Surrogate-model predictions

At the estimated HSE06 level, the Ni_Hf-Si_Hf pair in m-HfO2 (remark: shallow levels aren't counted) shows a -2/-3 thermodynamic level (from VBM) of 4.98 eV.
At the surrogate HSE06 level, B on Zr's site next to Ti on Hf's site in HfZrO4 (space group Pc) (an ordered alloy) (remark: shallow levels aren't counted) shows a +2/+1 thermodynamic level below the CBM of 4.95 eV.
According to estimated r2SCAN, Br migration by the interstitial mechanism in GaSb (space group F-43m) (zinc-blende, charge +1) has a migration enthalpy of 1.05 eV.
At the ML-predicted r2SCAN level, Te(N) diffusing via V(N) carrying total charge +2 in AlN (wurtzite) shows a rate-limiting migration barrier of 4.8 eV.